A fitted model's guesses for possibly hypothetical materials (not calculations)

We ran ML-r²SCAN+U on TaMoO$_{5}$ (space group C2/c) and found that its effective mass of holes is 2.51 m₀.